# Predictions of a model fitted to DFT for real and hypothetical materials (not simulated directly)

[ML-r²SCAN with hybrid band edges] a-GaO₁.₂₉N₀.₁₄/Ge₇Sn (remark: a learned potential made the glass; this method failed a lab check): electron tunneling barrier = 0.66 eV
[ML-r2SCAN meta-GGA] La4Mg5Sn6 (Cmc21): G = 34.3 GPa
[ML-r2SCAN meta-GGA] Ac₂Ge₂Os₂Se₂S₃ (P2₁), temperature: 300: average lattice thermal conductivity κ_L at 300 K without isotope scattering (Boltzmann transport equation, r2SCAN) = 3.16 W/(m K)
[ML-r²SCAN+U] calcium niobium vanadium oxide CaNb₄VO₁₂ (P1): G = 57 GPa